Approximate values from a learned model for real and hypothetical materials.

compound, method, remark, work of separation [J/m²]
orthorhombic Co2Si(001)/tetragonal Dy2O2Te(102), ML-r²SCAN+rVV10, this method failed a lab check, 1.42